Machine-learning estimates, not calculations

formula  space group  case  functional  result
C  -  Be(i) [+2], diamond-cubic  ML-r2SCAN  migration enthalpy 1.19 eV
InP  F-43m  migration of interstitial Au, zinc-blende, charge +1  estimated HSE06  migration barrier 0.64 eV
Ga2O3  C2/m  N migration by the interstitial mechanism, β-phase, charge -3  estimated HSE06  rate-limiting migration barrier 1.53 eV
ZnTe  F-43m  interstitial Sb diffusion, zinc-blende, charge 0  estimated r2SCAN  diffusion barrier 0.6 eV
ZnO  P63mc  interstitial Zr diffusion, wurtzite, charge +2  surrogate r2SCAN  hopping barrier for long-range diffusion 1.18 eV
SiGe  F-43m  migration of interstitial nickel, ordered zinc-blende, charge +1  surrogate HSE06  kinetic barrier to long-range diffusion 0.31 eV
WSe2  P63/mmc  migration of interstitial chromium, bulk 2H, charge 0  ML-estimated r2SCAN  hopping barrier for long-range diffusion 1.03 eV
cubic BN  -  +2 state of Ca interstitial  ML-r2SCAN  migration enthalpy 2.14 eV